Compound; Space group; System; Method; Remark; Result
Ta(110) on MoC(10−10) (tungsten carbide structure); -; -; ML-r²SCAN+rVV10; this method failed a lab check; ideal work of separation 6.0 J m⁻²
triclinic Sr₄Fe₃As₂HO₁₄(1 1 1) slab; P-1; from the bulk band edges; ML-r²SCAN+U; -; IP 5.1 eV
rhombohedral beryllium zinc selenide BeZnSe₂; R3m; Bi atom occupying a Zn lattice site; ML-hybrid DFT (HSE06); further charges may be stable; transition level ε(+/0) measured from the VBM 2.0 eV
monoclinic strontium platinum hydride SrPtH₃; C2/c; -; ML-DFT (r2SCAN); -; m_h* 1.0 m0